Read every value below as a machine-learned estimate of what the stated method would give, not as a calculation or measurement. Some random noise has been added.

The ML-estimated HSE06 number for the association energy (energy released on pairing, with all species neutral) of the first-neighbour pair formed by the As-on-Si substitution and one As atom in place of a host Si atom in SiGe, ordered as zinc blende (the real alloy is random) is 0.56 eV.
When an extra Nb atom between lattice sites at the buried interface of Rh (fcc)-covered Ge(001) (remark: an idealized interface) is treated with ML-estimated r2SCAN, the interfacial dopant segregation energy is -3.0 eV.
Here the defect-pair binding energy for interstitial vanadium trapped at the Cd vacancy in CdTe (F-43m) (remark: all defects neutral) is given by ML-estimated HSE06 as 4.1 eV.
With the ML-estimated HSE06 functional, the neutral-pair binding energy (positive when the pair is more stable than its separate neutral parts) for one F atom in an interstitial position with Br at a site normally held by O as its nearest neighbour in polar orthorhombic HfO2 works out to about 3.68 eV.
The predicted interfacial work of separation for Na(110) on B-ended aluminium diboride-type TiB2(0001) with O at an areal density of 14.0 nm^-2 where the two meet (remark: not checked against measurements), using ML-estimated r2SCAN, is 2.8 J/m2.
The entry for a film of TiN(001) on molybdenum disilicide-type MoSi2(001) with Al at 7.3 atoms per nm² at the interface (remark: this method has passed no lab check, and failed one on pairs that react) records the ML-estimated r2SCAN+rVV10 relaxed separation work (lower of the values for leaving the impurity on the film or on the substrate) as 1.9 J/m2.
With ML-estimated r2SCAN+rVV10, the film-substrate work of separation (including relaxation, with the impurity remaining on the surface where it is more stable) for YF3(010) (β-YF3 structure) coated with La(001), with C at 1.67 monolayer coverage at the boundary (remark: this method failed a lab check: a work of adhesion's change between two substrates) is 0.8 J/m².
For the work of separation (relaxed, with the impurity staying on whichever surface gives the lower energy) for the Sn(100)/VC(001) (rock salt structure) interface after the addition of Cl at 3.9 atoms per nm² (remark: not checked against measurements), the ML-estimated r2SCAN value is 0.0 J/m².
ML-estimated r2SCAN | the Ni(111)/rutile-type SnO2(110) interface after the addition of N at an areal density of 7.0 nm^-2 (remark: not checked against measurements) | work of separation | 1.3 J/m²
The entry for substitutional B on the Si site at the boundary between SiGe(001) and a film of Ni2Si (Co2Si type) (remark: an idealized interface) records the ML-estimated r2SCAN interface segregation energy (lowest-energy interface site minus semiconductor bulk site) as -0.3 eV.
With the ML-estimated r2SCAN+rVV10 functional, the interfacial work of separation for the Cu(111)/LiF(110) (rock salt structure) interface with 0.40 ML of C (remark: this method failed a lab check: a work of adhesion's change between two substrates) works out to about 0.38 J/m².
With the ML-estimated HSE06 functional, the pairwise binding energy for the nearest-neighbour configuration of the S-on-Ge substitution and one N atom in an interstitial position in SiGe (remark: all defects neutral) works out to about 1.99 eV.
In the case of a film of W(110) on fluorite-type ThO2(111) with O impurities at 1.3e15 cm⁻² at the interface (remark: not checked against measurements), the relaxed separation work from ML-estimated r2SCAN is 0.4 J/m².
We report the ML-estimated r2SCAN relaxed work of adhesion for In(101) on aluminium diboride-type ScB2(10-11) with S impurities at 2.4e14 cm⁻² trapped beneath the film (remark: not checked against measurements) as 1.14 J/m2.
Question: For an interface between NbGe2 (CrSi2 type) and Si(001) containing a substitutional Te atom (remark: an idealized interface), what is the bulk-to-interface segregation energy in ML-estimated r2SCAN? Answer: -2.1 eV.
At the ML-estimated HSE06 level, the binding energy (separated minus paired, all defects neutral) for a single Bi atom replacing N with Cr at a site normally held by Ga as its nearest neighbour in wurtzite GaN is 1.7 eV.
In the case of the Pb(001)-on-MnP-type NiSi(111) interface carrying N impurities at 1.1e15 cm⁻² (remark: not checked against measurements), the separation energy per unit area (after relaxation, impurity kept on the side that minimizes the energy) from ML-estimated r2SCAN is 0.45 J/m².
